Formula; Functional; Remark; Valence band offset ΔEv (positive if lower in KMnF₃) [eV]
film of trigonal Nd₂O₂Se (011̄1) on cubic KMnF₃ (100); ML-r2SCAN+rVV10 with HSE06 band edges; 4f levels left out; 1.39